Values estimated by a neural network (not simulated directly).

InGaO3 (10-12) on a Hf (10-11) substrate by ML-r2SCAN+rVV10 (remark: this method failed a lab check) => work of separation W_sep 4.71 J/m^2
Zr2Si (101) on a MnPt (001) substrate by ML-r2SCAN+rVV10 (remark: this method failed a lab check) => work of separation W_sep 3.94 J/m^2
RbNdS2 (10-14) on a cubic C (100) substrate by ML-r2SCAN+rVV10 (remark: this method failed a lab check) => work of separation W_sep 1.16 J/m^2
PbI2 (0001) [4H polytype] on a trigonal Si3N4 (10-10) substrate by ML-r2SCAN+rVV10 (remark: this method failed a lab check) => work of separation W_sep 0.46 J/m^2
Pm-3m SrTl(110) on Pnna SnWO4(010) by ML-r2SCAN+rVV10 (remark: this method failed a lab check) => work of separation W_sep 1.25 J/m^2
Ta5B6 (010) on an InSe (0001) [P63/mmc] substrate by ML-r2SCAN+rVV10 (remark: this method failed a lab check) => work of separation W_sep 1.02 J/m^2
Ca4P2O (001) on a LiF (100) substrate by ML-r2SCAN+rVV10 (remark: this method failed a lab check) => work of separation W_sep 0.41 J/m^2
Ba2ZnN2 (101) on a Bi2O2Te (101) substrate by ML-r2SCAN+rVV10 (remark: this method failed a lab check) => work of separation W_sep 1.24 J/m^2
I4/mmm WSi2(001) on Fm-3m Rb2PtCl6(111) by ML-r2SCAN+rVV10 (remark: this method failed a lab check) => work of separation W_sep 0.65 J/m^2
CaAg (001) on a TiAlN2 (001) [rock salt (100)] substrate by ML-r2SCAN+rVV10 (remark: this method failed a lab check) => work of separation W_sep 1.38 J/m^2
GaP (110) on a SrH2 (011) substrate by ML-r2SCAN+rVV10 (remark: this method failed a lab check) => work of separation W_sep 1.19 J/m^2
Pmmm KAuO2(010) on Pbam PbZrO3(001) by ML-r2SCAN+rVV10 (remark: this method failed a lab check) => work of separation W_sep 0.86 J/m^2
CuTe (001) on a Cu6Sn5 (100) substrate by ML-r2SCAN+rVV10 (remark: this method failed a lab check) => work of separation W_sep 0.61 J/m^2
Sn (110) on a CaGa2As2 (10-14) substrate by ML-r2SCAN+rVV10 (remark: this method failed a lab check) => work of separation W_sep 0.86 J/m^2
Mg2Sn (111) on a cubic SrZrO3 (110) substrate, fit 2 by ML-r2SCAN+rVV10 (remark: this method failed a lab check) => work of separation W_sep 1.01 J/m^2
Fd-3m Si(110) on Pmn21 Li3VSe4(010) by ML-r2SCAN+rVV10 (remark: this method failed a lab check) => work of separation W_sep 1.15 J/m^2